{"compound": "olivine-type LiScSiO4", "method": "ML-r2SCAN meta-GGA", "direction-averaged phonon thermal conductivity of the isotopically pure crystal at room temperature from the Boltzmann transport equation with r2SCAN [W/m·K]": 5}
{"compound": "Sr2SeO5", "space_group": "Pnma", "system": "at 300 K", "method": "ML-r2SCAN meta-GGA", "κL (isotopically pure) [W/m·K]": 2.5}